# Learned estimates of DFT results for real and hypothetical materials (not calculations)

Calculations on a (100) slab of TaSnAs in C2/m, No. 12 with ML-r²SCAN yield a vacuum work function of 4.69 eV.